Estimates for ideal, clean interfaces

{"compound": "I4/mmm Cs2HgO2(001) on Pm-3m CsBr(110)", "method": "estimated r2SCAN+rVV10", "W_sep [J m⁻²]": 0.21}
{"compound": "Fm-3m LaMg3(111) on Fm-3m Rh(111)", "method": "estimated r2SCAN+rVV10", "W_sep [J m⁻²]": 3.78}
{"compound": "film of hexagonal Co(101̄1) on orthorhombic LaRh(010)", "method": "estimated r2SCAN+rVV10", "W_sep [J m⁻²]": 2.58}
{"compound": "film of orthorhombic CrB(111) on tetragonal PrOCl(001)", "method": "estimated r2SCAN+rVV10", "remark": "this method failed a lab check: work of separation", "W_sep [J m⁻²]": 0.49}
{"compound": "film of orthorhombic Ru₅Si₃(110) on hexagonal Zr₅Si₃(101̄0)", "method": "estimated r2SCAN+rVV10", "W_sep [J m⁻²]": 4.54}
{"compound": "film of tetragonal YSi₂(001) on cubic Ba₃SnO(100)", "method": "estimated r2SCAN+rVV10", "W_sep [J m⁻²]": 1.64}
{"compound": "Sr(001)/C(111) (diamond type)", "method": "estimated r2SCAN+rVV10", "remark": "this method failed its lab check", "W_sep [J m⁻²]": 1.25}
{"compound": "film of cubic NbO(100) on orthorhombic AlO₂H(100)", "method": "estimated r2SCAN+rVV10", "remark": "this method failed a lab check: work of separation", "W_sep [J m⁻²]": 1.09}